Estimates, from a fitted model

For each compound: ML-estimated band-gap energy [electronvolts]; ML-estimated bulk modulus [GPa]; ML-estimated highest phonon frequency [cm⁻¹]; ML-estimated Debye temperature [K]
SrFeGaO4 is 2.74 90 808 392
Co0.06P2Pd0.94 is 0.54 130 477 438
Cd4N2I3 is 2.08 38 633 155
KTaS3 (Pnma) is 1.20 36 431 230
LaOBS1.3Se0.7 is 2.93 39 1465 226
Na2CdSe2 is 2.33 30 209 221
BiBr0.45Cl0.55O is 2.92 49 504 186
Al0.91Ga0.09N is 5.71 210 790 899
Ge0.68Sn0.32Sb2Te4 is 0.38 34 172 173
Mg0.8Zn0.2O is 6.04 160 570 787
FeGa2.66Al0.34 is 0.40 100 360 405
ZnHg3Se2F4 is 2.25 48 420 175
HoFe0.4Cr0.6O3 is 1.98 190 687 480
Pr4Zr3S3N6 is 1.91 120 626 383
Cs2WCl3.2O2.8 is 3.89 13 943 127
AgIn4.4Y0.6O8 is 3.03 160 668 372